Machine-learning estimates, not calculations

| formula | space group | case | functional | remark | result |
|---|---|---|---|---|---|
| sinoite (disilicon dinitride oxide) | - | H_i–Nb_Si center | ML-estimated HSE06 | shallow levels aren't counted | trap level E_t − E_v (+1/0) 2.61 eV |
| beta-gallium oxide | - | La_Ga–Cl_O center | ML-predicted HSE06 | shallow levels aren't counted | trap level E_t − E_v (+2/+1) 0.34 eV |
| boron nitride | F-43m | Cl_i–O_N center | estimated HSE06 | shallow levels aren't counted | trap depth E_c − E_t (+2/+1) 3.76 eV |
| alpha-quartz silica | P3221 | Sr_Si–B_Si center | surrogate HSE06 | - | binding energy for (B_Si-Sr_Si)^{+1} formed from B_Si^{0} + Sr_Si^{+1} (isolated defects minus complex) 2.35 eV |
| alpha-quartz germanium dioxide | P3121 | v_O–Cu_Ge center | ML-HSE06 | - | binding energy for Fermi level at the host's own trapped hole's level (isolated defects minus complex) 1.04 eV |
| wurtzite beryllium oxide | P63mc | v_Be–Na_Be center | ML-estimated HSE06 | shallow levels aren't counted | trap depth E_c − E_t (+2/+1) 9.44 eV |
| corundum (alumina) | - | Mn_i–Li_Al center | ML-HSE06 | shallow levels aren't counted | trap level E_t − E_v (+3/+2) 0.83 eV |
| HfO2 | Pca21 | Mg on Hf's site next to interstitial Fe | surrogate HSE06 | shallow levels aren't counted | trap level E_t − E_v (+1/0) 2.5 eV |
| 4H-silicon carbide | P63mc | S_C–Pd_Si center | ML-HSE06 | shallow levels aren't counted | trap level E_t − E_v (0/−1) 3.11 eV |
| β-silicon nitride | - | v_N–La_Si center | ML-HSE06 | - | binding energy for (La_Si-v_N)^{-2} formed from La_Si^{-1} + v_N^{-1} (isolated defects minus complex) 1.78 eV |
| gallium nitride | - | Co_i–Se_N center | surrogate HSE06 | shallow levels aren't counted | trap level E_t − E_v (+2/0) 3.19 eV |
| C | Fd-3m | Bi on C's site next to Ga on C's site | estimated HSE06 | shallow levels aren't counted | trap level E_t − E_v (+2/+1) 1.17 eV |